Estimated by a model fitted to DFT

- rhombohedral Bi4Se3(0001)/rhombohedral BiI3(01-12) interface: surrogate r²SCAN+rVV10 (remark: this method failed a lab check: work of separation) work of separation 0.25 J/m²
- tetragonal Ta3B2(100)/tetragonal V3S(101) interface: surrogate r²SCAN+rVV10 work of separation 4.58 J/m²
- cubic TaN(100)/orthorhombic SnS(100) interface: surrogate r²SCAN+rVV10 (remark: this method failed a lab check: work of separation) work of separation 0.74 J/m²
- Pnma TiSi(210) on Fm-3m Xe(100): surrogate r²SCAN+rVV10 (remark: this method failed a lab check: work of separation) work of separation 0.19 J/m²